Machine-learning estimates for real and hypothetical materials.

| Compound | Space group | Case | Functional | Remark | Result |
|---|---|---|---|---|---|
| Cs6F7 | P2/m, no. 10 | - | ML-r²SCAN+rVV10 | - | shear modulus 9.8 GPa |
| HfZr6Zn | Pm-3, no. 200 | - | ML-PBEsol with spin–orbit coupling | - | phonon-limited resistivity at 300 K 83 μΩ cm |
| (P2O5)0.739(TiO2)0.261 glass | - | - | ML-r²SCAN with HSE06's shift | a learned potential made the glass; this method failed a lab check | predicted Tauc gap 4.28 eV |
| MgBeSn2As4 | I-4, no. 82 | B_Sn center | ML-HSE | further charges may be stable | transition level above valence band (0/-1) 0.02 eV |
| BaFe13 | Fm-3c, no. 226 | - | ML-r²SCAN | without LO-TO splitting | highest zone-center phonon 310 cm⁻¹ |
| (MgO)0.81(TeO2)0.19 glass | - | - | ML-r²SCAN with HSE06's shift | a learned potential made the glass; this method failed a lab check | predicted Tauc gap 3.89 eV |
| Ag6Mn2O7 | P-1, no. 2 | - | ML-r²SCAN+U | - | hole mass 2.28 m_e |
| Bi(0001) on a baddeleyite-structured ZrO2(001) substrate | - | - | ML-r²SCAN+rVV10 with HSE06 band edges | - | electron barrier 1.41 eV |
| Zr2GeN | P63/mmc, no. 194 | (10-12) surface | ML-GGA-PBEsol | - | surface energy 1.83 J/m² |
| bilayer TlBr3 | - | - | ML-r²SCAN+rVV10 | this method failed a lab check | work of separation 0.208 J/m² |
| Hf7Sc7Ga2Si7Ge | P63/mmc, no. 194 | (0001) surface | ML-RPBE | - | adsorption energy of CO by RPBE -2.40 eV |
| Tm2RuAl | P4/mmm, no. 123 | (102) surface | ML-r²SCAN | - | surface energy 1.50 J/m² |